ML estimates.

compound & space group & theory & estimated band gap [eV] \\
\hline
NbNa$_{3}$Te$_{4}$ & P$\bar{4}$3m & ML-HSE06 with spin-orbit coupling & 2.12 \\
Y$_{6}$Sr$_{7}$TeF$_{30}$ & R$\bar{3}$ & ML-HSE06 & 5.55 \\
C$_{13}$H$_{9}$N$_{3}$O & Cc & ML-DD-r2SCANH with spin-orbit coupling & 4.42 \\
Mg$_{3}$Sb$_{2}$O$_{6}$ & P$\bar{1}$ & ML-HSE06 & 3.57 \\
Ga$_{4}$CuRh$_{3}$ & Im$\bar{3}$m & ML-HSE06 & 0.00 \\
C$_{20}$H$_{2}$O$_{10}$N$_{20}$Se$_{18}$ & Cc & ML-HSE06 & 0.75 \\
V2Ir2GeSi & Pm & ML-HSE06 & 1.10 \\
Mn$_{2}$Li$_{6}$O$_{7}$ & C2/c & ML-HSE06 & 3.70 \\